Task: estimate the ML-HSE06 result for RbAg(PaO3)2 (space group #148).
Answer: estimated lowest direct bandgap including spin-orbit interaction 4.05 eV

Q: What does ML-r2SCAN give for Sc3Bi5Sb2As6O32 (space group P-1)?
A: The estimated lowest direct bandgap including spin-orbit interaction is 3.39 eV.

Task: estimate the ML-r2SCAN result for Mg2Sb2O7 (space group #227).
Answer: estimated lowest direct bandgap including spin-orbit interaction 2.29 eV

Task: estimate the ML-GW (G₀W₀@r2SCAN) result for CuGeON (space group #26).
Answer: estimated lowest direct bandgap including spin-orbit interaction 2.59 eV

Q: What does ML-r2SCAN+rVV10 give for GeSnO3 (space group #148)?
A: The estimated lowest direct bandgap including spin-orbit interaction is 3.03 eV.

Task: estimate the ML-r2SCAN result for NiSb2F8 (space group #124).
Answer: estimated lowest direct bandgap including spin-orbit interaction 3.67 eV

Task: estimate the ML-r2SCAN result for LiMg2GaH7 (space group #15).
Answer: estimated lowest direct bandgap including spin-orbit interaction 3.53 eV

Q: What does ML-HSE06 give for KPrS4 (space group #125) (remark: 4f levels left out)?
A: The estimated lowest direct bandgap including spin-orbit interaction is 2.66 eV.